Crystal  Space group  Case  Functional  Remark  Result
double-layer Pb2As2Se5  -  -  ML-r2SCAN+rVV10  this method failed a lab check  separation work 0.324 J m⁻²
HgSr3Se4  P-43m, No. 215  sodium substitutional on strontium (Na_Sr)  an ML model of the study of a defect (r2SCAN+rVV10, against HSE06's band edges, with one trapped carrier's self-interaction removed)  further charges may be stable  energy of formation of the defect with the Fermi energy at the gap centre, in the growth limit that favours it 0.54 eV
DyCu2Si2  I4/mmm  -  ML-r2SCAN  -  Drude plasma frequency calculated with r2SCAN 5.02 eV
YAsO4  P3_121, No. 152  -  ML-G0W0 with spin-orbit coupling  -  predicted E_gap 7.16 eV
Zr2PbO6  C2/c, No. 15  -  ML-r2SCAN  -  elastic shear modulus 61 GPa
Zr5SrBa4O15  P4/mmm, No. 123  -  ML-r2SCAN  -  hole eff. mass 2.46 mₑ
Cs2BaF4  Pbam  (111) surface  ML-r2SCAN  -  surface formation energy 0.26 J m⁻²
melt-quenched amorphous tin-germanium-selenium (4 at.% Sn, 34 at.% Ge and 62 at.% Se)  -  -  ML-r2SCAN with HSE06's shift  a learned potential made the glass; this method failed a lab check  predicted Tauc gap 1.32 eV
interface of BaZrO3 with BaxPb1−xZrO3 (x = 0.5) on KNbO3(001)  -  -  an ML model of a dielectric-dependent hybrid+SOC  this method failed a lab check  conduction band discontinuity ΔE_c (positive if higher in Ba0.5Pb0.5ZrO3) -0.26 eV
AgLuGe  P-62m, No. 189  -  ML-r2SCAN  -  elastic shear modulus 59 GPa
AgMg2GaTe4  I-42m  Cu on Ga's site  an ML model of the study of a defect (r2SCAN+rVV10, against HSE06's band edges, with one trapped carrier's self-interaction removed)  further charges may be stable  energy of formation of the defect with the Fermi energy at the gap centre, in the growth limit that favours it 0.76 eV
melt-quenched amorphous gallium-silicon-arsenic-selenium (33 at.% Ga, 17 at.% Si, 18 at.% As and 32 at.% Se)  -  -  ML-HSE06  a learned potential made the glass  predicted gap without tail states 2.20 eV
interface of β-(AlxGa1−x)2O3 (x = 0.625) with β-(AlxGa1−x)2O3 (x = 0.375) on β-Al0.25In0.25Ga1.5O3(010)  -  -  an ML model of a dielectric-dependent hybrid+SOC  this method failed a lab check  valence band discontinuity ΔE_v (positive if higher in β-Al1.25Ga0.75O3) -0.09 eV
Ti2Sn2MoPPd2  Cmcm, No. 63  -  ML-r2SCAN  -  elastic shear modulus 54 GPa
BaMgBiF  P4/nmm  Ti on Bi's site  ML-HSE06  further charges may be stable  (0/−1) thermodynamic transition level above the valence band edge 1.03 eV
PbSe  Fm-3m, No. 225  aluminum substitutional on lead (Al_Pb), under the most favorable growth conditions for the defect  ML-r2SCAN+rVV10 with HSE06 band edges  further charges may be stable  ΔH_f (E_F = E_VBM + E_g/2) 0.68 eV